Rough figures, taken from calculations and perturbed at random

| formula | case | functional | remark | transition level below conduction band (-1/-2) [eV] |
|---|---|---|---|---|
| In0.5Ga0.5As, with In and Ga in alternate (001) planes (the real alloy is mostly random) | vacancy on the Ga sublattice in the first coordination shell of a single Si atom replacing Ga | approximate HSE06 | Si_Ga–v_Ga(-2) can rearrange into a lower defect; Si_Ga–v_Ga can rearrange into a lower defect | 0.24 |